Machine-learning estimates, not calculations

Q: What does estimated hybrid DFT (HSE06) give for a Cu interstitial defect neighboring Zr-site Sc in m-O<sub>2</sub>Zr?
A: The binding energy (E<sub>F</sub> at midgap, > 0 is attractive) is 0.54 eV.

Q: What does estimated hybrid DFT (HSE06) give for a Ni interstitial defect neighboring N-site P in BN in No. 216?
A: The binding energy ((P<sub>N</sub>–Ni<sub>i</sub>)<sup>-2</sup> from P<sub>N</sub><sup>0</sup> + Ni<sub>i</sub><sup>-2</sup>, > 0 is attractive) is 0.87 eV.